Source of all values: a machine-learned model estimating the named method's output, not calculations or measurements. Some random noise has been added.

When the Ag(001)/MoB2(10-14) interface with B impurities at 8.6e14 cm⁻² (remark: this method has passed no lab check, and failed one on pairs that react) is treated with ML-estimated r2SCAN+rVV10, the relaxed work of adhesion is 2.2 J/m2.
We consider interstitial B next to interstitial Li in zinc-blende AlAs (F-43m), for which the ML-estimated HSE06 hybrid DFT E_b (neutral pair from neutral constituents, isolated defects minus complex) is about 1.27 eV.
With ML-estimated r2SCAN+rVV10, the relaxed interfacial work of separation for the Pt(001)/α-cristobalite-structured SiO2(101) interface with 13.9 atoms/nm² of H (remark: this method failed a lab check: a work of adhesion's change between two substrates) is about 0.42 J/m2.
What does ML-estimated r2SCAN meta-GGA give for the interfacial dopant segregation energy of one Zr atom in an interstitial position sitting between the Er5Si3 film and the Si(111) surface (remark: an idealized interface)? -2.6 eV.
As for an interface holding 5.0 atoms/nm² of S between Tl(0001) and TaC(001) (remark: this method has passed no lab check, and failed one on pairs that react), the work of adhesion (energy per area to part the interface into relaxed surfaces, leaving the impurity where the energy is lower) with ML-estimated r2SCAN+rVV10 comes out at 1.05 J/m2.
Using ML-estimated r2SCAN meta-GGA, we find that the segregation energy (negative when the best interface site is more stable than a site inside the semiconductor) for an extra Na atom between lattice sites at the junction of a-Ti0.6Zn0.4O1.6 and SiGe(100) (remark: an idealized interface; a learned potential made the glass) is -3.37 eV.
ML-estimated r2SCAN meta-GGA predicts the interfacial segregation energy (energy at the preferred interface site, taking the semiconductor interior as zero) for Ga at a site normally held by Ge at the junction of a-Lu0.8Nb0.2O1.7 and Ge(100) (remark: an idealized interface; a learned potential made the glass) to be -0.3 eV.
ML-estimated r2SCAN meta-GGA minimum segregation energy (interface minus semiconductor interior, at the most favourable site) for Sc on Ge(111) with Si substituting for Ge at the interface (remark: an idealized interface): 0.2 eV.
If you need the binding energy (positive if they attract) (between neutral defects) for the C<sub>Si</sub>–B<sub>i</sub> pair in zinc-blende SiGe (ordered alloy phase), ML-estimated HSE06 hybrid DFT gives 2.72 eV.
Note on Cu at an interstitial site at the interface between a-Zn0.7Zr0.3O1.3 and Si(100) (remark: an idealized interface; a learned potential made the glass): energy of segregation (dopant at the optimal interface site minus dopant in the semiconductor) with ML-estimated r2SCAN meta-GGA is -1.2 eV.
Density functional theory with ML-estimated r2SCAN+rVV10 puts the relaxed work of separation (cost per unit area of detaching the film, with the impurity on the more favourable face) for an interface holding 10.8 atoms/nm² of Mn between K(110) and TiAl-terminated Ti3AlC(001) (remark: this method has passed no lab check, and failed one on pairs that react) at about 0.8 J/m2.
